Surrogate-model predictions

According to ML-predicted r2SCAN, Te migration by the vacancy mechanism in AlN (P63mc) (wurtzite, on N's site, paired with a vacancy of N, charge 0) has a migration barrier of 5.08 eV.
According to estimated HSE06, the Mg–K complex ($\mathrm{Mg_{Cd}}$–$\mathrm{K_{i}}$) in cadmium telluride (CdTe) has a binding energy of the complex for $\mathrm{Mg_{Cd}}^{0}$ + $\mathrm{K_{i}}^{+1}$ ⇌ ($\mathrm{Mg_{Cd}}$–$\mathrm{K_{i}}$)$^{+1}$ (energy released on pairing) of 0.07 eV.
According to ML-predicted HSE06, the H–Na complex ($\mathrm{H_{i}}$–$\mathrm{Na_{i}}$) in baddeleyite-type hafnia has a binding energy of the complex for $\mathrm{H_{i}}^{-1}$ + $\mathrm{Na_{i}}^{+1}$ ⇌ ($\mathrm{H_{i}}$–$\mathrm{Na_{i}}$)$^{0}$ (energy released on pairing) of 0.54 eV.
At the ML-HSE06 level, the F–Be complex ($\mathrm{F_{C}}$–$\mathrm{Be_{i}}$) in 4H-silicon carbide shows a binding energy of the complex for $\mathrm{F_{C}}^{+1}$ + $\mathrm{Be_{i}}^{+1}$ ⇌ ($\mathrm{F_{C}}$–$\mathrm{Be_{i}}$)$^{+2}$ (energy released on pairing) of 1.18 eV.
At the surrogate HSE06 level, the Be–N complex ($\mathrm{Be_{Ga}}$–$\mathrm{N_{i}}$) in β-gallium(III) oxide (remark: shallow levels aren't counted) shows an ε(+3/+2) − E$_v$ of 0.36 eV.
At the ML-HSE06 level, In on B's site next to Re on B's site in BN (F-43m) (remark: shallow levels aren't counted) shows an ε(+2/+1) − E$_v$ of 2.54 eV.
According to ML-estimated HSE06, migration of the Ru interstitial in germanium (Ge) (+1 charge state) has a migration barrier of 0.62 eV.
At the ML-predicted HSE06 level, the C–Na complex ($\mathrm{C_{i}}$–$\mathrm{Na_{i}}$) in silicon (Si) shows a binding energy of the complex for $\mathrm{C_{i}}^{-1}$ + $\mathrm{Na_{i}}^{+1}$ ⇌ ($\mathrm{C_{i}}$–$\mathrm{Na_{i}}$)$^{0}$ (energy released on pairing) of 1.07 eV.
At the ML-estimated HSE06 level, the Cl–Fe complex ($\mathrm{Cl_{O}}$–$\mathrm{Fe_{Y}}$) in C-type yttria shows a binding energy of the complex for $\mathrm{Cl_{O}}^{0}$ + $\mathrm{Fe_{Y}}^{-1}$ ⇌ ($\mathrm{Cl_{O}}$–$\mathrm{Fe_{Y}}$)$^{-1}$ (energy released on pairing) of 1.44 eV.
At the surrogate HSE06 level, the vacancy–K complex ($\mathrm{V_{O}}$–$\mathrm{K_{i}}$) in cubic scandia (remark: shallow levels aren't counted) shows an ε(+3/+2) − E$_v$ of 3.25 eV.
At the surrogate HSE06 level, the Na–Y complex ($\mathrm{Na_{Ge}}$–$\mathrm{Y_{Ge}}$) in rutile germania shows a binding energy of the complex for $\mathrm{Na_{Ge}}^{0}$ + $\mathrm{Y_{Ge}}^{-1}$ ⇌ ($\mathrm{Na_{Ge}}$–$\mathrm{Y_{Ge}}$)$^{-1}$ (energy released on pairing) of 1.01 eV.
According to ML-estimated HSE06, Ge on Ti's site next to Si on O's site in tetragonal SrTiO3 (I4/mcm) has a binding energy of the complex for neutral defects (energy released on pairing) of 0.46 eV.